Estimates from a network trained on simulations (not first-principles results):

SrMgAu2In [I-4m2], neutral magnesium vacancy, magnesium-rich environment; ML-r2SCAN meta-GGA; E_form 1.43 eV
Zn2HgGeB2Se8 [I-4], neutral selenium vacancy, selenium-rich environment; ML-r²SCANh; E_form 1.78 eV